Estimated by a model fitted to DFT

## orthorhombic Si2N2O [No. 36], Ta interstitial migration, +1 charge state
ML-predicted r2SCAN results
migration barrier: 0.88 eV

## bulk 2H-WS2 [No. 194], Hf interstitial migration, neutral
ML-estimated r2SCAN results
migration barrier: 1.51 eV